CoMnO₂ (space group Pna2₁); ML-r²SCAN+U shifted to the HSE06 gap; birefringence at long wavelengths 0.048
SbB2O2F5 (space group P1); ML-r²SCAN+rVV10 shifted to the HSE06 gap; birefringence at long wavelengths 0.077
Bi₃La₃O₁₄Pu₂ (space group P2₁/c); ML-r²SCAN+U shifted to the HSE06 gap; birefringence at long wavelengths 0.084
Cl₇CsK₂Sr₂ (space group I4/mmm); ML-r²SCAN+rVV10 shifted to the HSE06 gap; birefringence at long wavelengths 0.0048